Within ML-r2SCAN meta-GGA, Sr₃La₂MgPd₂Se₇ in I4/mcm is found to have an effective mass of holes of 1.0 m_e.
Ce₄MnCu₃C₆ in C2/m was studied in ML-r2SCAN meta-GGA, where its estimated electronic band gap equals 0.0 eV.
Within ML-r2SCAN+rVV10, two-layer Sb₃S₄ (remark: this method failed a lab check) is found to have a separation energy per unit area of 0.33 J m⁻².
Nb2Te3CrBr4 in P1 was studied in ML-G0W0 with spin-orbit coupling, where its estimated electronic band gap equals 1.0 eV.